Estimated by a model fitted to DFT

zinc-blende carborundum, B_Si-Ni_i complex; surrogate HSE06 (remark: shallow levels aren't counted); (0/−) charge transition level above the VBM 1.79 eV